{"formula": "amorphous Si0.64P0.21B0.15O2.03", "xc": "ML-r2SCAN+rVV10", "remark": "a learned potential made the glass", "mean bond length [Å]": 1.57}
{"formula": "amorphous SiCNH (atomic ratio Si:C:N:H = 4:69:15:12, 2.322 g/cm3)", "xc": "ML-r2SCAN+rVV10", "remark": "a learned potential made the glass", "mean bond length [Å]": 1.47}
{"formula": "amorphous gallium zirconium oxynitride (Ga0.7Zr0.3O1.46N0.127)", "xc": "ML-r2SCAN+rVV10", "remark": "a learned potential made the glass", "mean bond length [Å]": 1.99}
{"formula": "amorphous Ta0.68Zr0.32O2.34", "xc": "ML-r2SCAN+rVV10", "remark": "a learned potential made the glass", "mean bond length [Å]": 2.02}
{"formula": "Fe0.44Ti0.43B0.13 glass", "xc": "ML-DFT (r2SCAN)", "remark": "a learned potential made the glass", "mean bond length [Å]": 2.65}
{"formula": "amorphous silicon boron oxynitride (Si0.56B0.44O1.063N0.478)", "xc": "ML-r2SCAN+rVV10", "remark": "a learned potential made the glass", "mean bond length [Å]": 1.57}
{"formula": "amorphous Ga0.74B0.19P0.07O1.57", "xc": "ML-r2SCAN+rVV10", "remark": "a learned potential made the glass", "mean bond length [Å]": 1.80}
{"formula": "amorphous Zn0.44Ge0.36Mg0.14Ga0.06O1.39", "xc": "ML-r2SCAN+rVV10", "remark": "a learned potential made the glass", "mean bond length [Å]": 1.92}
{"formula": "amorphous S0.44P0.28Se0.28", "xc": "ML-r2SCAN+rVV10", "remark": "a learned potential made the glass", "mean bond length [Å]": 2.19}
{"formula": "amorphous Se0.59Bi0.23As0.18", "xc": "ML-r2SCAN+rVV10", "remark": "a learned potential made the glass", "mean bond length [Å]": 2.58}
{"formula": "amorphous B0.39Nb0.35Si0.26", "xc": "ML-DFT (r2SCAN)", "remark": "a learned potential made the glass", "mean bond length [Å]": 2.52}
{"formula": "amorphous Si62N38 oxide", "xc": "ML-r2SCAN+rVV10", "remark": "a learned potential made the glass", "mean bond length [Å]": 1.64}